Estimated by a model fitted to DFT

P21/m NbSe3(001) on C2/m CoGe(100) by ML-predicted r²SCAN+rVV10 -> work of separation 1.1 J/m^2
I4/mcm Zr2Si(001) on F-43m CdTe(110) by ML-predicted r²SCAN+rVV10 (remark: this method failed a lab check: work of separation) -> work of separation 2.05 J/m^2
Ru(101̄0)/YZn(110) interface by ML-predicted r²SCAN+rVV10 -> work of separation 3.99 J/m^2
P63/mmc V2AlC(0001) on Pm-3m YPt3(100) by ML-predicted r²SCAN+rVV10 -> work of separation 5.45 J/m^2
LaTe(100)/Y₂Ti₂O₇(100) interface by ML-predicted r²SCAN+rVV10 (remark: this method failed a lab check: work of separation) -> work of separation 1.2 J/m^2
Hf₅Te₄(110)/ScGe₂(010) interface by ML-predicted r²SCAN+rVV10 -> work of separation 1.52 J/m^2
RuO₂(110)/CsH(110) interface by ML-predicted r²SCAN+rVV10 (remark: this method failed a lab check: work of separation) -> work of separation 0.85 J/m^2
La(001) on Si-ended W5Si3(110) (W5Si3 structure) by ML-predicted r²SCAN+rVV10 (remark: this method has passed no lab check, and failed one on pairs that react) -> work of separation 2.71 J/m^2
Pm-3n Nb3Au(110) on I4/mmm TiAl3(112) by ML-predicted r²SCAN+rVV10 -> work of separation 3.65 J/m^2
Si(100)/CaMoO₄(001) interface by ML-predicted r²SCAN+rVV10 -> work of separation 1.49 J/m^2
Zr(101̄1)/body-centered cubic W(100) interface by ML-predicted r²SCAN+rVV10 -> work of separation 5.76 J/m^2
Pm-3m SrMg(110) on P42/mnm RuO2(101) by ML-predicted r²SCAN+rVV10 -> work of separation 3.34 J/m^2
LiTa₃O₈(010)/hexagonal GaN(101̄0) interface by ML-predicted r²SCAN+rVV10 -> work of separation 2.07 J/m^2
t-HfO₂(001)/NaErS₂(101̄4) interface by ML-predicted r²SCAN+rVV10 -> work of separation 0.71 J/m^2
TaTe₂(201̄)/VRh₃(111) interface by ML-predicted r²SCAN+rVV10 -> work of separation 1.73 J/m^2
MgPd(111)/Sn₂S₃(001) interface by ML-predicted r²SCAN+rVV10 (remark: this method failed a lab check: work of separation) -> work of separation 1.45 J/m^2
Hf₅Si₃(101̄0)/NiS(022̄1) interface by ML-predicted r²SCAN+rVV10 -> work of separation 3.65 J/m^2
P-3m1 PtSe2(0001) on P3121 IrGe4(10-11) by ML-predicted r²SCAN+rVV10 -> work of separation 0.57 J/m^2
Cu₃Au(111)–VN(110) interface by ML-predicted r²SCAN+rVV10 (remark: this method has passed no lab check, and failed one on pairs that react) -> work of separation 2.7 J/m^2
Ti(0001)/Mn₂Au(001) interface by ML-predicted r²SCAN+rVV10 -> work of separation 3.89 J/m^2
Mo₃Si(100)/Ni₂Si(001) interface by ML-predicted r²SCAN+rVV10 -> work of separation 4.68 J/m^2
GdTaO₄(010)/K₂PdCl₄(100) interface by ML-predicted r²SCAN+rVV10 -> work of separation 0.25 J/m^2
HfH₂(112)/HfO₂(001) (Pbca) interface by ML-predicted r²SCAN+rVV10 (remark: this method failed a lab check: work of separation) -> work of separation 1.8 J/m^2
CuAl₂(110)/YSe(100) interface by ML-predicted r²SCAN+rVV10 -> work of separation 1.64 J/m^2